Estimated by a model fitted to DFT

bixbyite yttrium oxide, Fe–Co complex (Fe<sub>Y</sub>–Co<sub>i</sub>) by ML-estimated HSE06 => binding energy (positive if they attract) (Fermi level at the conduction band's bottom) 0.63 eV
3C-SiC in F-43m, interstitial H next to interstitial Mn by ML-HSE06 => binding energy (positive if they attract) (between neutral defects) 2.08 eV
silicon-I, Ti–O complex (Ti<sub>Si</sub>–O<sub>i</sub>) by estimated HSE06 => binding energy (positive if they attract) (Fermi level at the valence band's top) 0.36 eV
β-silicon nitride in P6<sub>3</sub>/m, Hf–Zn complex (Hf<sub>Si</sub>–Zn<sub>Si</sub>) by ML-predicted HSE06 => binding energy (positive if they attract) (Hf_Si(0) + Zn_Si(-1) → Hf_Si–Zn_Si(-1)) 0.24 eV
2H-aluminum nitride, O–Sn complex (O<sub>N</sub>–Sn<sub>Al</sub>) by ML-predicted HSE06 => binding energy (positive if they attract) (Fermi level at mid-gap) -0.88 eV
ceria (CeO<sub>2</sub>), Cd–C complex (Cd<sub>Ce</sub>–C<sub>i</sub>) by ML-estimated HSE06 => binding energy (positive if they attract) (Cd_Ce(0) + C_i(+4) → Cd_Ce–C_i(+4)) 1.29 eV
m-zirconia, N–Li complex (N<sub>O</sub>–Li<sub>i</sub>) by ML-HSE06 => binding energy (positive if they attract) (Fermi level at the host's own trapped hole's level) -0.24 eV
monoclinic hafnium oxide in P2<sub>1</sub>/c, Ag–Li complex (Ag<sub>Hf</sub>–Li<sub>Hf</sub>) by ML-estimated HSE06 => binding energy (positive if they attract) (Ag_Hf(-2) + Li_Hf(-3) → Ag_Hf–Li_Hf(-5)) -0.53 eV